ML-DFT (r2SCAN) predicts that cubic SnAg4La in #216 has an interband imaginary permittivity ε″ at 0.5 eV of 19.7.
ML-DFT (r2SCAN) gives orthorhombic Fr2ZnN12 in #29 an AU of 0.68.
ML-DFT (r2SCAN) gives tetragonal BiAu3Ag in #81 a bandgap calculated with spin–orbit coupling (SOC) of 0.00 eV.
ML-r2SCAN+rVV10 with HSE06 band edges predicts that a nickel-for-gallium substitution in cubic ordered GaSb0.75As0.25 in #215 (at the defect's most favorable μ limit) (remark: further charges may be stable) has a formation energy (charge 0, Fermi level at VBM) of 1.79 eV.
ML-r2SCAN shifted to the HSE06 gap predicts that Y6N3S4Br in Pnma has a real refractive index (589 nm) of 2.51.
ML-DFT (r2SCAN) gives Y6HfZn3Co3Rh2 in Imm2 an elastic tensor component C12 of 64 GPa.
ML-DFT (r2SCAN) gives a (0 1 0)-oriented monoclinic AlBiSr2O5 surface in #14 an E − E_VBM of occupied surface states of 0.301 eV.
ML-DFT (r2SCAN) predicts that monoclinic Ga6InY4Si6 in #12 has a DOS(EF) of 0.313 per eV per atom.